Learned estimates of DFT results for real and hypothetical materials.

When AsPSr2Zn in Pmmn, orthorhombic is calculated with ML-r²SCAN and r²SCAN+rVV10, the ε∞ is 9.

When CrO48W12Y11 in P2/m, monoclinic is calculated with ML-r²SCAN+U and HSE06, the ε∞ is 4.9.

When Ni2O(SO4) in C2/m is calculated with ML-HSE06, the ε∞ is 3.0.

We ran ML-r²SCAN on Al2CuN6TaW2 in P-1, triclinic and found that its r2SCAN high-frequency relative permittivity is 12.

We ran ML-HSE06 on Ag10Bi7F38HfSc in I4/mmm, tetragonal and found that its ε∞ is 2.9.

When Cl5NSi2 in P21/c, monoclinic is calculated with ML-r²SCAN and r²SCAN+rVV10, the ε∞ is 2.6.

We ran ML-PBEsol+U on Cs2O9Ti4 in C2/m, monoclinic and found that its ε∞ is 4.1.

We ran ML-r²SCAN and r²SCAN+rVV10 on BaWSe4 in Pnma and found that its ε∞ is 7.0.

When F4Pt in Fdd2, orthorhombic is calculated with ML-r²SCAN, the ε∞ is 3.4.

We ran ML-HSE06 on CoCrLa2O6 in R-3, rhombohedral and found that its ε∞ is 5.5.

When HfO8SnZr2 in P2, monoclinic is calculated with ML-r²SCAN, the r2SCAN high-frequency relative permittivity is 4.4.

We ran ML-r²SCAN on Ba2O4 in Immm, orthorhombic and found that its r2SCAN high-frequency relative permittivity is 3.3.

When Rb3TcO3 in Cmcm is calculated with ML-r²SCAN, the r2SCAN high-frequency relative permittivity is 3.3.

When Al4SiC4 in Pnma is calculated with ML-r²SCAN, the r2SCAN high-frequency relative permittivity is 7.3.

We ran ML-r²SCAN on O5Sc2Sn in Amm2, orthorhombic and found that its ε∞ is 3.9.

When Al10As10Be7Ca7Si9 in Cm, monoclinic is calculated with ML-r²SCANh, the ε∞ is 11.

When NaNdO3Pd in C2/m, monoclinic is calculated with ML-r²SCAN, the ε∞ is 5.3.

When BaMnO6Se2 in P21/c, monoclinic is calculated with ML-HSE06, the ε∞ is 3.0.

When Ba3F9Fe in Pnma, orthorhombic is calculated with ML-HSE06, the ε∞ is 2.4.

We ran ML-r²SCANh on B2S4Zn in I-4, tetragonal and found that its ε∞ is 5.7.

We ran ML-HSE06 on AmAs3F15Gd2O6 in P-1, triclinic and found that its ε∞ is 2.4.

When BaMnSc2S5 in Cmcm is calculated with ML-r²SCAN and r²SCAN+rVV10, the ε∞ is 6.6.

We ran ML-HSE06 on BaF5Sc in C2/c, monoclinic and found that its ε∞ is 2.3.

When Ca3O14P2Sn3Te in P321, trigonal is calculated with ML-r²SCANh, the ε∞ is 3.2.

When C6N4O3 in P41, tetragonal is calculated with ML-r²SCAN, the r2SCAN high-frequency relative permittivity is 3.0.

When CsNa2La6BSeO11 in R3 is calculated with ML-HSE06, the ε∞ is 3.8.

When thortveitite-type As2Mn2O7 is calculated with ML-r²SCAN, the r2SCAN high-frequency relative permittivity is 3.5.

We ran ML-HSE06 on Ba4Bi4Se12Sn in P-421c, tetragonal and found that its ε∞ is 9.

When BaLiScSe3 in Cmcm, orthorhombic is calculated with ML-r²SCAN, the r2SCAN high-frequency relative permittivity is 6.3.

When NaS4YZn2 in Pmn21, orthorhombic is calculated with ML-r²SCAN, the r2SCAN high-frequency relative permittivity is 4.8.

We ran ML-r²SCAN+U and HSE06 on GeNiO5Ru in Pnma, orthorhombic and found that its ε∞ is 4.9.

When InLiTe2 in I-42d, tetragonal is calculated with ML-r²SCANh, the ε∞ is 6.0.